Neural-network predictions:

ML-r2SCAN+rVV10 run on Al0.39Hf0.37Nb0.24O1.925 glass (remark: a learned potential made the glass) finished: per-atom formation energy = -3.3 eV atom⁻¹
ML-r2SCAN+rVV10 run on amorphous Si76B13Ba11 oxynitride with 20% N (remark: a learned potential made the glass) finished: per-atom formation energy = -2.5 eV atom⁻¹
ML-r2SCAN+rVV10 run on Si-N-B-H glass (21 at.% N, 11 at.% B and 8 at.% H, balance Si, 2.351 g/cc) (remark: a learned potential made the glass) finished: per-atom formation energy = -0.2 eV atom⁻¹
ML-r2SCAN+rVV10 run on Zn0.54In0.24Ta0.22O1.45 glass (remark: a learned potential made the glass) finished: per-atom formation energy = -2.1 eV atom⁻¹